Estimated by a model fitted to DFT

[ML-predicted r2SCAN+rVV10] WC(11-20)/Cu(100) junction: work of separation W_sep = 3.63 J m-2
[ML-predicted r2SCAN+rVV10] Ti2O(10-10)/hexagonal GaN(11-20) junction (remark: this method failed a lab check: work of separation): work of separation W_sep = 3.58 J m-2
[ML-predicted r2SCAN+rVV10] Fm-3m ThSe(100) on Cmcm Sr3Sn2O7(100) (remark: this method failed a lab check: work of separation): work of separation W_sep = 1.46 J m-2
[ML-predicted r2SCAN+rVV10] Cu3Au(111)/B-terminated CuAl2-structured Ta2B(001) (remark: this method has passed no lab check, and failed one on pairs that react): work of separation W_sep = 3.41 J m-2
[ML-predicted r2SCAN+rVV10] Pd2Si(0001)/CuS(0001) junction: work of separation W_sep = 1.82 J m-2
[ML-predicted r2SCAN+rVV10] NbGe2(0001)/Bi2Te3(0001) junction (remark: this method failed a lab check: work of separation): work of separation W_sep = 0.94 J m-2
[ML-predicted r2SCAN+rVV10] SrRuO3(100)/Ag(110) junction: work of separation W_sep = 1.34 J m-2
[ML-predicted r2SCAN+rVV10] LaNi2(111)/Cu2O(111) junction (remark: this method failed a lab check: work of separation): work of separation W_sep = 2.43 J m-2